Surrogate-model predictions for possibly hypothetical materials (not simulated directly):

Calculations on ML ZrNCl contacted by Ti$_{3}$C$_{2}$Cl$_{2}$ with ML-r²SCAN+rVV10 yield a work per unit area to rigidly separate the interface of 0.23 J m⁻².
Calculations on a film of hexagonal Nb$_{4}$AlC$_{3}$(0001) on rock-salt CdO(100) with ML-r²SCAN+rVV10 (remark: this method failed a lab check) yield a work of separation of 3.03 J m⁻².
With an ML model of a learned potential, we obtain for amorphous La52Si42Y6 oxide a mass per unit volume of 4.83 g/cm^3.
With an ML model of a dielectric-dependent hybrid + SOC, we obtain for Sr0.5Pb0.5HfO3/SrTiO3 on NdScO3(001) (remark: this method failed a lab check) a valence band lineup (Sr$_{0.5}$Pb$_{0.5}$HfO$_{3}$ measured from SrTiO$_{3}$) of 0.50 eV.
With ML-HSE06 + SOC, we obtain for InGaAs (In content 31.25%)/AlGaAs (Al content 43.75%) on GaAs(001) (remark: this method failed a lab check) a conduction band lineup (Al$_{0.4375}$Ga$_{0.5625}$As measured from In$_{0.3125}$Ga$_{0.6875}$As) of 0.67 eV.
With ML-r²SCAN, we obtain for amorphous Se72La17Y11 oxynitride with 28% N (remark: a learned potential made the glass) a formation energy E$_{f}$ of -1.70 eV/atom.
Calculations on LiBiMgO4 (Imma) with ML-HSE06 yield a predicted VBM–CBM gap of 2.76 eV.
With ML-r²SCAN+rVV10, we obtain for the CuZn(110)–fluorite-structured CeO$_{2}$(110) interface (remark: this method failed a lab check) a work of separation of 1.24 J m⁻².
With ML-r²SCAN, we obtain for the (110) surface plane of intermetallic Ca$_{2}$CoZn (Fm-3m) a surface energy γ of 0.67 J m⁻².
Calculations on Co in an interstitial position (Co$_\text{i}$) in Cu$_{2}$CdSiTe$_{2}$S$_{2}$ (Fmm2) (under the most favorable growth conditions for the defect) with ML-r²SCAN with HSE06 band edges (remark: further charges may be stable) yield a formation energy (E$_{F}$ = E$_{g}$/2) of 1.97 eV.
With ML-r²SCAN+rVV10, we obtain for Cs$_{2}$RbGe$_{2}$Br$_{7}$ (Pn-3) an effective mass of electrons of 0.33 m_e.
Calculations on the (10-1) surface plane of barium scandium fluoride (Ba$_{3}$ScF$_{9}$) (P2$_{1}$/c) with ML-r²SCAN yield a valence band maximum below the vacuum level of 7.81 eV.
Calculations on a neutral C-site vacancy (V$_\text{C}$) in holmium tin carbide (Ho$_{10}$Sn$_{4}$C$_{3}$) (I4/mmm) (C-rich) with ML-r²SCAN yield a ΔE$_{f}$ of 1.49 eV.
Calculations on SiGe (Ge content 12.5%)/Zn$_{0.0625}$Cd$_{0.625}$Mg$_{0.3125}$S on Ge(110) with ML-HSE06 + SOC (remark: this method failed a lab check) yield a valence band lineup (Si$_{0.875}$Ge$_{0.125}$ measured from Zn$_{0.0625}$Cd$_{0.625}$Mg$_{0.3125}$S) of 1.75 eV.
Calculations on cadmium zinc oxide (CdZnO$_{2}$) (P3$_{1}$21) with ML-r²SCAN yield a shear modulus of 26.0 GPa.
With ML-r²SCAN, we obtain for LiMgPaGeSe$_{5}$ (Fdd2) an E$_{form}$ of -1.19 eV/atom.
With ML-r²SCAN with HSE06's shift, we obtain for a-P$_{2}$O$_{5}$-ZnO-SiO$_{2}$ (molar ratio 57.5:36.2:6.3) (remark: a learned potential made the glass; this method failed a lab check) a predicted Tauc bandgap E$_{g}$ of 6.33 eV.
With ML-r²SCAN with HSE06 band edges, we obtain for the InBi/Si(110) interface, with As segregation (remark: this method failed a lab check) an electron barrier height of 0.53 eV.
Calculations on Ra$_{3}$CoSb$_{2}$Te$_{6}$F$_{3}$ (Pmc2$_{1}$) with ML-r²SCAN+rVV10 yield an effective hole mass of 0.91 m_e.
With ML-r²SCAN, we obtain for the (10-17) surface of Sc2GeO (R-3m) a workfunction of 3.59 eV.
With ML-r²SCAN with HSE06's shift, we obtain for a-SiO$_{2}$-K$_{2}$O-ZrO$_{2}$-Na$_{2}$O (molar ratio 62:22.8:11.4:3.8) (remark: a learned potential made the glass; this method failed a lab check) a predicted Tauc bandgap E$_{g}$ of 5.73 eV.
With ML-r²SCAN0, we obtain for Rb$_{2}$SeF$_{6}$ (P-3m1) (remark: without LO-TO splitting) a highest optical phonon frequency at Γ of 557 cm⁻¹.
Calculations on the (102) surface of SrCsTeF (P4/nmm) with ML-r²SCAN+rVV10 yield a valence band maximum below the vacuum level of 3.64 eV.
With ML-r²SCAN, we obtain for the (130) surface plane of intermetallic Zr$_{4}$Cr$_{2}$InGa (Cmmm) a surface energy γ of 1.71 J m⁻².
With ML-r²SCAN+rVV10 with HSE06 band edges, we obtain for ML ZrS$_{2}$ contacted by V(110) (remark: this method failed a lab check) an electron barrier height of 0.66 eV.
Calculations on the (20-1) surface of Ba2Bi2O2Se3 (C2/m) (from the bulk band edges) with ML-HSE06 yield a valence band maximum below the vacuum level of 5.08 eV.
Calculations on In$_{0.875}$Ga$_{0.125}$As$_{0.4375}$P$_{0.5625}$/MgSSe (Se content 68.75%) on InP(001) with ML-HSE06 + SOC (remark: this method failed a lab check) yield a valence band lineup (In$_{0.875}$Ga$_{0.125}$As$_{0.4375}$P$_{0.5625}$ measured from MgS$_{0.3125}$Se$_{0.6875}$) of 1.68 eV.
With ML-r²SCAN, we obtain for BaSrCa2Cl8 (I-4) an effective mass of electrons of 1.55 m_e.
With ML-HSE06, we obtain for a-TeO$_{2}$-Al$_{2}$O$_{3}$ (molar ratio 73.4:26.6) (remark: a learned potential made the glass) a predicted gap with tail states of 3.73 eV.
Calculations on Ba$_{2}$HBr$_{2}$F (P-4m2) with ML-HSE06 yield a predicted VBM–CBM gap of 4.99 eV.
With ML-r²SCAN, we obtain for a-SiO$_{2}$-B$_{2}$O$_{3}$-Al$_{2}$O$_{3}$ (molar ratio 73.4:17.7:8.9) (remark: a learned potential made the glass) a static dielectric constant ε$_{0}$ of 3.98.
With ML-r²SCAN, we obtain for nickel ruthenium silicide (Ni$_{30}$RuSi$_{9}$) (R32) a B$_{0}$ of 232 GPa.